{"compound": "Pm-3m Ti3AlC(100) on P21/c Pb2O3(100)", "method": "ML-r2SCAN+rVV10", "remark": "this method failed a lab check", "work per unit area to separate the interface into two free surfaces [J m⁻²]": 3.48}
{"compound": "P63/mmc WSe2(0001) on I-42d CuInTe2(110)", "method": "ML-r2SCAN+rVV10", "remark": "this method failed a lab check", "work per unit area to separate the interface into two free surfaces [J m⁻²]": 0.23}
{"compound": "LiZnP(110) [F4̄3m]/LaSeF(101̄2) [P6₃/mmc]", "method": "ML-r2SCAN+rVV10", "remark": "this method failed a lab check", "work per unit area to separate the interface into two free surfaces [J m⁻²]": 0.89}
{"compound": "C2/m CoGe(001) on P-3m1 CaMg2Sb2(0001)", "method": "ML-r2SCAN+rVV10", "remark": "this method failed a lab check", "work per unit area to separate the interface into two free surfaces [J m⁻²]": 2.00}
{"compound": "FeAl₆(111) [Cmcm]/Zn₂SiO₄(213̄1) [R3̄]", "method": "ML-r2SCAN+rVV10", "remark": "this method failed a lab check", "work per unit area to separate the interface into two free surfaces [J m⁻²]": 1.98}
{"compound": "CaSe(100) [Fm3̄m]/HoAs(100) [Fm3̄m]", "method": "ML-r2SCAN+rVV10", "remark": "this method failed a lab check", "work per unit area to separate the interface into two free surfaces [J m⁻²]": 0.83}
{"compound": "MnS(100) [Fm3̄m]/Hf₃Te₂(001) [I4/mmm]", "method": "ML-r2SCAN+rVV10", "remark": "this method failed a lab check", "work per unit area to separate the interface into two free surfaces [J m⁻²]": 0.40}
{"compound": "Ge₄As₂Te₇(0001) [R3̄m]/Cu(111) [Fm3̄m], coincidence cell 3", "method": "ML-r2SCAN+rVV10", "remark": "this method failed a lab check", "work per unit area to separate the interface into two free surfaces [J m⁻²]": 1.21}
{"compound": "F-43m AlAs(100) on P-6m2 TaN(10-11)", "method": "ML-r2SCAN+rVV10", "remark": "this method failed a lab check", "work per unit area to separate the interface into two free surfaces [J m⁻²]": 3.36}
{"compound": "NbGe₂(0001) [P6₂22]/HfN(100) [Fm3̄m]", "method": "ML-r2SCAN+rVV10", "remark": "this method failed a lab check", "work per unit area to separate the interface into two free surfaces [J m⁻²]": 2.65}
{"compound": "CoAsS(120) [Pca2₁]/BaB₂Se₆(001) [Cmce]", "method": "ML-r2SCAN+rVV10", "remark": "this method failed a lab check", "work per unit area to separate the interface into two free surfaces [J m⁻²]": 0.46}
{"compound": "Pd₃S(001) [Cmcm]/IrF₃(112̄0) [R3̄c]", "method": "ML-r2SCAN+rVV10", "remark": "this method failed a lab check", "work per unit area to separate the interface into two free surfaces [J m⁻²]": 1.77}